Estimates for ideal, clean interfaces

YZn(100) grown on Mo3Ge(100) was studied in estimated r²SCAN+rVV10, where its work of interfacial separation equals 3.84 J/m².

Fm-3m Au(110) on R-3c IrF3(10-14) was studied in estimated r²SCAN+rVV10 (remark: this method failed a lab check: work of separation), where its work of interfacial separation equals 2.04 J/m².